Machine-learning estimates, not calculations

{"formula": "cubic ZrIr3(111) grown on rhombohedral Al2O3(0001)", "xc": "ML-predicted r²SCAN+rVV10", "remark": "this method failed a lab check: work of separation", "work of separation per unit area [J/m^2]": 2.11}
{"formula": "I4/mcm Hf2Si(211) on R-3m Pt3Te4(0001)", "xc": "ML-predicted r²SCAN+rVV10", "work of separation per unit area [J/m^2]": 1.73}
{"formula": "Pnnm PtGe2(101) on Fm-3m Rh(110)", "xc": "ML-predicted r²SCAN+rVV10", "work of separation per unit area [J/m^2]": 3.64}
{"formula": "cubic NbN(100) grown on trigonal Mg3Sb2(01-11)", "xc": "ML-predicted r²SCAN+rVV10", "remark": "this method failed a lab check: work of separation", "work of separation per unit area [J/m^2]": 0.76}